Rough figures, taken from calculations and perturbed at random.

Approximate r2SCAN predicts the transition level above valence band (0/-1) for Mg on Ga's site next to O on P's site in zinc-blende GaP (F-43m) to be 1.00 eV.
With approximate HSE06, the transition level above valence band (+1/0) for a Si–C defect pair (Si_Al–C_Al) in alpha-Al2O3 is about 5.0 eV.
For the transition level above valence band (+1/0) of substitutional Zn on the Sn site (Zn_Sn) in rutile SnO2, approximate PBE0 yields 0.75 eV.
Next is a F–Ti defect pair (F_i–Ti_Hf) in baddeleyite-type HfO2 (remark: Ti_Hf–F_i can rearrange into a lower defect), where approximate HSE06 puts the transition level above valence band (-2/-3) at 5.87 eV.
Method: approximate HSE06; property: transition level above valence band (+1/0); structure: a F–B defect pair (F_i–B_Si) in 4H-SiC (remark: B_Si–F_i can rearrange into a lower defect; at or just beyond a band edge in HSE06); value: 0.29 eV.
We report the approximate HSE06 transition level above valence band (+1/0) for a vacancy–Al defect pair (v_N–Al_Ga) in hexagonal GaN as 2.6 eV.
If you need the transition level above valence band (0/-1) for a vacancy–Si defect pair (v_O–Si_Hf) in HfZrO4 (Pc, ordered alloy phase), approximate PBE0 gives about 5.4 eV.
For the transition level above valence band (+1/0) for an Y–Ti defect pair (Y_Hf–Ti_Hf) in o-HfO2 (Pca2_1) (remark: the host may rearrange around Ti_Hf–Y_Hf(+1)), the approximate HSE06 value is about 0.73 eV.
With approximate HSE06, the transition level above valence band (+2/+1) for a vacancy–Hf defect pair (v_Zn–Hf_In) in InGaZnO4 (P2/m, ordered alloy phase) (remark: the host may rearrange around Hf_In–v_Zn(+2); a lower state of Hf_In–v_Zn(+2) may be missing; the host may rearrange around Hf_In–v_Zn(+1)) is 0.10 eV.
